Estimated by a model fitted to DFT

* Ti(0001) on NbN(110) (rock salt structure): ML-estimated r2SCAN+rVV10 (remark: this method has passed no lab check, and failed one on pairs that react) ideal work of separation (W_sep) 4.63 J/m^2
* I4/mmm Na₂HgO₂(001) on a Fm3̄m lutetium nitride (100) substrate: ML-estimated r2SCAN+rVV10 separation work 1.96 J/m^2